According to ML-DFT-r2SCAN, RbLiZnP$_2$O$_7$ (C2, No. 5) has an average electron effective mass of 0.55 m0. At the ML-DFT-r2SCAN level, Y$_2$In$_3$SbO$_{10}$ (P321, No. 150) shows an average electron effective mass of 0.34 m0. At the ML-r²SCAN+rVV10 level, Tl$_3$BrCl$_2$ (Immm, No. 71) shows an average electron effective mass of 0.37 m0. At the ML-HSE06 with spin-orbit coupling where it matters, over all directions level, La$_2$SeS$_2$ (P$\bar{3}$m1, No. 164) shows an average electron effective mass of 0.71 m0. At the ML-DFT-r2SCAN level, RbGa(CO$_3$)$_2$ (C2/c, No. 15) shows an average electron effective mass of 0.87 m0. According to ML-DFT-r2SCAN, La(GeO$_3$)F (P$\bar{6}$2m, No. 189) has an average electron effective mass of 0.55 m0. At the ML-DFT-r2SCAN level, n = 3 Ruddlesden-Popper Ca$_4$Mn$_3$O$_{10}$ shows an average electron effective mass of 0.69 m0. At the ML-r²SCAN+U level, ZnTaSF$_5$ (P$\bar{1}$, No. 2) shows an average electron effective mass of 4.1 m0. According to ML-r²SCAN+rVV10, Tl$_2$TiBrCl$_5$ (I4mm, No. 107) has an average electron effective mass of 2.33 m0. At the ML-r²SCAN+U level, LaFe$_3$(PO$_4$)$_4$ (Pm, No. 6) shows an average electron effective mass of 26.0 m0. At the ML-r²SCAN+rVV10 level, Ba$_3$InP$_3$ (Cmce, No. 64) shows an average electron effective mass of 0.62 m0. According to ML-DFT-r2SCAN, RbCd(NO$_2$)$_3$ (P4mm, No. 99) has an average electron effective mass of 8.0 m0. At the ML-r²SCAN+rVV10 level, Cs$_2$CoVSe$_4$ (Fddd, No. 70) shows an average electron effective mass of 6.7 m0. According to ML-r²SCAN+rVV10, K2PdICl3 (Amm2) has an average electron effective mass of 0.77 m0. According to ML-DFT-r2SCAN, Mg$_4$Ti$_5$GeO$_{16}$ (Cm, No. 8) has an average electron effective mass of 2.72 m0. At the ML-r²SCAN+rVV10 level, KTlBr$_4$ (Pnna, No. 52) shows an average electron effective mass of 0.58 m0. At the ML-r²SCAN+rVV10 level, K2Y3InS7 (Fm-3m) shows an average electron effective mass of 0.38 m0. According to ML-DFT-r2SCAN, Cs2BaNb2O7 (C2/m) has an average electron effective mass of 0.66 m0. According to ML-r²SCAN+rVV10, Al$_{32}$H$_{36}$FeN$_4$ (P$\bar{1}$, No. 2) has an average electron effective mass of 2.56 m0. At the ML-r²SCAN+rVV10 level, GeSeS$_3$ (P1, No. 1) shows an average electron effective mass of 0.87 m0. At the ML-r²SCAN+rVV10 level, Tl$_2$SnCl$_4$ (Cmmm, No. 65) shows an average electron effective mass of 0.48 m0. At the ML-r²SCAN+rVV10 level, Cs3NaPu2Se6 (C2/m) shows an average electron effective mass of 14.6 m0. According to ML-r²SCAN+rVV10, BaRuCl6 (C2/c) has an average electron effective mass of 19.3 m0. According to ML-r²SCAN+rVV10, Ca3GeSe2S2 (C2/c) has an average electron effective mass of 0.35 m0. At the ML-r²SCAN+rVV10 level, C$_{20}$Li$_{20}$Cl$_2$N$_2$O$_4$ (P4/nmm, No. 129) shows an average electron effective mass of 0.88 m0. According to ML-r²SCAN, without spin-orbit coupling, over all directions, K$_{24}$OTe$_7$F$_8$ (R3, No. 146) has an average electron effective mass of 0.38 m0. At the ML-DFT-r2SCAN level, Li$_5$Ta$_6$NbZn$_3$O$_{22}$ (P1, No. 1) shows an average electron effective mass of 2.66 m0. According to ML-r²SCAN+rVV10, Ti$_9$Zn$_2$Te$_2$O$_{23}$ (P$\bar{1}$, No. 2) has an average electron effective mass of 5.2 m0. According to ML-DFT-r2SCAN, LaGa3(BO3)4 (R32) has an average electron effective mass of 2.73 m0. According to ML-DFT-r2SCAN, Sc$_2$GeS$_4$ (Pnma, No. 62) has an average electron effective mass of 0.85 m0. According to ML-r²SCAN+rVV10, (SF3)(BF4) (P321) has an average electron effective mass of 6.7 m0. According to ML-r²SCAN+rVV10, C28H36Br2O4S2 (P-1) has an average electron effective mass of 6.6 m0.